# Learned estimates of DFT results for real and hypothetical materials (not calculations)

V2MoO8 (vanadium molybdenum oxide) (P-3m1); ML-DFT (r2SCAN); hole effective mass: 2.7 m₀
SiCO4 (P-3m1); ML-r2SCAN+rVV10; hole effective mass: 4 m₀
Fe2PtO4 (iron platinum oxide) (I41/a); ML-r2SCAN+U; hole effective mass: 3 m₀
Lu3AlO6 (Cmc21); ML-DFT (r2SCAN); hole effective mass: 2.1 m₀
RuS2 (ruthenium sulfide) (Pnnm); ML-r2SCAN, averaged at 300 K, over all directions; ⟨mh*⟩: 0.9 m₀
Ba2CeCdS5 (barium cerium cadmium sulfide) (Cmc21); ML-r2SCAN+rVV10; hole effective mass: 1.8 m₀
MgV2I6 (P4/nbm); ML-r2SCAN+U+rVV10; hole effective mass: 6 m₀
H10C18Br2Cl2O7F (Pccm); ML-r2SCAN+rVV10; hole effective mass: 4 m₀
Tl2EuSnBr6 (thallium europium tin bromide) (R-3); ML-r2SCAN+U+rVV10; hole effective mass: 15 m₀
LaVS4 (lanthanum vanadium sulfide) (P4/nbm); ML-r2SCAN+rVV10; hole effective mass: 1.2 m₀
BaBiPuO6 (P-31c); ML-DFT (r2SCAN); hole effective mass: 4 m₀
CuIn5Al4F30 (copper indium aluminum fluoride) (P-1); ML-r2SCAN+rVV10; hole effective mass: 16 m₀
Li2CuSbS4 (I-42m); ML-r2SCAN+rVV10; hole effective mass: 1.6 m₀
FrRuO4 (francium ruthenium oxide) (I41/a); ML-DFT (r2SCAN); hole effective mass: 26 m₀
CoAlCr4S8 (F-43m); ML-DFT (r2SCAN); hole effective mass: 4 m₀
Ag4ZrSe4 (silver zirconium selenide) (I-42m); ML-DFT (r2SCAN); hole effective mass: 1.4 m₀